ML-HSE06 predicts that monoclinic PtMoF6 (space group C2/m, monoclinic) has an electronic part of the relative permittivity (εel) of 3.08. ML-HSE06 gives C4Cl18B2P2 (space group P21/c) an estimated electronic band gap of 4.85 eV. ML-HSE06 + SOC predicts that the InAlAs (50% In)/MgSTe (37.5% Te) heterojunction on a (001) GaAs substrate (remark: this method failed a lab check) has an Ev(first layer) - Ev(second layer) of 0.69 eV. ML-r2SCAN+rVV10 with HSE06 band edges gives a Cu-on-Se antisite defect in tetragonal CuGa5Se8 (space group P-42m, tetragonal) (remark: further charges may be stable) a (+/0) level relative to the valence band maximum of 0.86 eV. ML-r²SCAN gives B-Ca-O-N glass (cation ratio B:Ca = 56:44, N/(N+O) = 0.24) (remark: a learned potential made the glass) a static dielectric constant ε0 of 9.4. ML-r²SCAN predicts that orthorhombic GaCu2Ni2Pd3 (space group Immm, orthorhombic) has a modulus of rigidity of 58 GPa. ML-r2SCAN+rVV10 gives Si-Hf-La-O-N glass (cation ratio Si:Hf:La = 82:13:5, N/(N+O) = 0.46) (remark: a learned potential made the glass) a Young modulus of 141 GPa. ML-r2SCAN+rVV10 with HSE06 band edges gives a film of Mg2NF(001) [I41/amd] on Rb2PtS2(001) [Immm] an Ev(film) - Ev(substrate) of -1.04 eV. ML-r2SCAN+rVV10 gives the (1 0 2) facet of monoclinic Sn2SeO (space group P21/m, monoclinic) a specific surface energy of 0.35 J m-2. ML-r2SCAN+rVV10 gives F-43m BP(110) on Pm-3m BaZrO3(100) (remark: this method failed a lab check) an interface separation energy of 0.92 J m-2. ML-r2SCAN+rVV10 predicts that WC(10-10) [P-6m2]/CrN(100) [Fm-3m] (remark: this method failed a lab check) has an interface separation energy of 3.28 J m-2. ML-HSE06 gives the (0 0 1) facet of tetragonal ZnGa2SiP4 (space group I-42m, tetragonal) (from the bulk band edges) an IP of 5.41 eV. ML-r2SCAN, from the Fermi surface predicts that monoclinic W2S (space group C2/m, monoclinic) has a mean free-carrier plasma frequency ωpl of 3.39 eV. ML-r²SCAN gives Mg2Ga2O5 (space group P-1) a ΔEf of -2.48 eV/atom. ML-r²SCAN predicts that tetragonal Cd5Al2Te8 (space group I-4m2, tetragonal) has an isotope-pure κph at T = 300 K, averaged over directions (BTE, r2SCAN) of 2.49 W m⁻¹ K⁻¹. ML-r²SCAN gives the (0 1 1) facet of monoclinic AlNi3Si4 (space group Pm, monoclinic) a r2SCAN Ead(H2O) of -0.83 eV.